Surrogate-model predictions

The complex formed by S on the C site and O on the C site (S<sub>C</sub>–O<sub>C</sub>) in zinc-blende silicon carbide was studied in estimated HSE06, where its pairing energy for Fermi energy at mid-gap (energy cost of separating the pair) equals -0.91 eV.
Within ML-predicted HSE06, the complex formed by a Hf vacancy defect and Te on the O site (Vac<sub>Hf</sub>–Te<sub>O</sub>) in monoclinic hafnium oxide (P2<sub>1</sub>/c, monoclinic) is found to have a pairing energy for Fermi energy at mid-gap (energy cost of separating the pair) of 4.03 eV.
Ga diffusing interstitially in silicon (Si) (q=+3) was studied in ML-estimated r2SCAN, where its migration barrier equals 1 eV.
Ca on Al's site next to Zn on Al's site in α-Al2O3 (R-3c) was studied in estimated HSE06, where its pairing energy for (Ca<sub>Al</sub>–Zn<sub>Al</sub>)<sup>2-</sup> from Ca<sub>Al</sub><sup>1-</sup> + Zn<sub>Al</sub><sup>1-</sup> (energy cost of separating the pair) equals -0.44 eV.